Estimated by a model fitted to DFT

formula; symmetry; system; functional; result
zinc-blende SiGe; F-43m; missing Si atom paired with a Cr interstitial, an ordered alloy; estimated HSE06; energy released by the reaction v_Si(-1) + Cr_i(0) → v_Si–Cr_i(-1) 2.29 eV
polar orthorhombic HfO2; -; Na in place of one Hf atom paired with an O_Hf substitution; surrogate HSE06; complex binding energy, Na_Hf(-3) + O_Hf(+1) → Na_Hf–O_Hf(-2) 1.56 eV
rutile TiO2; -; single Si atom replacing Ti with K at an interstitial site as its nearest neighbour; ML-estimated HSE06; binding energy (positive if they attract) (Si_Ti(0) + K_i(+1) → Si_Ti–K_i(+1)) 0.17 eV
silicon; -; Au_Si-Be_i pair; estimated HSE06; binding energy (positive if they attract) (Au_Si(0) + Be_i(0) → Au_Si–Be_i(0)) 1.34 eV
beta-Ga2O3; -; Li occupying one Ga site immediately neighbouring the As-on-O substitution; ML-predicted HSE06; binding energy evaluated at the conduction band's bottom -0.79 eV
α-Al2O3; R-3c; complex of the Zn_Al substitutional defect and Sn occupying one Al site at nearest-neighbour separation; ML-HSE06; energy lowering upon pairing, Sn_Al(+1) + Zn_Al(0) → Sn_Al–Zn_Al(+1) 0.11 eV
HfZrO4; Pc; Ti on the Zr sublattice directly beside substitutional W on the Hf site, an ordered alloy; ML-estimated HSE06; stabilization energy of the pair in Ti_Zr(-1) + W_Hf(0) → Ti_Zr–W_Hf(-1) 0.1 eV
C; Fd-3m; nearest-neighbour pair of a single Mn interstitial and the Si_C substitutional defect; surrogate HSE06; binding energy for Si_C(0) + Mn_i(0) → Si_C–Mn_i(0) 0.61 eV
germanium; -; Ag on the Ge site paired with O in place of one Ge atom; ML-predicted HSE06; reaction energy gain for Ag_Ge(-1) + O_Ge(0) → Ag_Ge–O_Ge(-1) 1.93 eV
hexagonal La2O3; P-3m1; 1NN complex of the Cl_i defect with Na substituting for La; ML-HSE06; E_B (neutral) 2.44 eV
wurtzite GaN; -; Mn_i-Ni_i complex; estimated HSE06; binding energy of the +3 complex -0.53 eV
wurtzite AlN; -; one Sr atom in place of a host Al atom and an extra Cr atom between lattice sites side by side; surrogate HSE06; binding energy, neutral complex from neutral partners 3.73 eV
baddeleyite (ZrO2); -; substitutional Nb on the Zr sublattice beside an In atom occupying a Zr site; ML-predicted HSE06; binding energy (Fermi level at the host's own trapped hole's level) -0.11 eV
cubic CeO2; -; one C atom in an interstitial position and La on the Ce sublattice side by side; ML-estimated HSE06; binding energy of the pair in charge state -2 0.31 eV
β-Si3N4; -; Fe interstitial adjacent to one Ge atom in place of a host Si atom; surrogate HSE06; binding energy (positive if they attract) (Ge_Si(0) + Fe_i(+1) → Ge_Si–Fe_i(+1)) 0.14 eV
h-BN; -; complex of a B atom occupying a N site and Y in place of one B atom; ML-HSE06; binding energy associated with B_N(0) + Y_B(+1) → B_N–Y_B(+1) 2.3 eV
4H-SiC; -; Au on C's site next to a vacancy of Si; ML-HSE06; stabilization energy of the pair in Au_C(-1) + v_Si(-2) → Au_C–v_Si(-3) 3.33 eV
InGaZnO4; P2/m; Be_In-W_Zn pair, an ordered alloy; ML-predicted HSE06; binding energy (positive if they attract) (Fermi level at the conduction band's bottom) 0.53 eV
bixbyite In2O3; Ia-3; extra O atom between lattice sites and C substituting for O side by side; ML-predicted HSE06; binding energy with pair and constituents neutral 3.83 eV
bixbyite Y2O3; -; Ca substituting for Y paired with I at an O site; estimated HSE06; binding energy of the complex formed via Ca_Y(-1) + I_O(+1) → Ca_Y–I_O(0) 0.83 eV
zinc-blende GaAs; F-43m; Cr_i defect as a nearest neighbour of the Li_Ga substitutional defect; ML-predicted HSE06; complex binding energy with E_F at the valence band's top 1.34 eV
zinc-blende ZnS; -; single F atom replacing S and interstitial N on neighbouring sites; ML-HSE06; binding energy (Fermi level at mid-gap) 1.77 eV
bulk 2H-WS2; -; first-neighbour pair formed by one La atom in place of a host W atom and one Mo atom in place of a host W atom; ML-estimated HSE06; binding energy (positive if they attract) (La_W(+1) + Mo_W(0) → La_W–Mo_W(+1)) 0.06 eV
CaF2; Fm-3m; Re replacing a Ca atom beside P substituting for F; ML-estimated HSE06; binding energy (Fermi level at mid-gap) 2.78 eV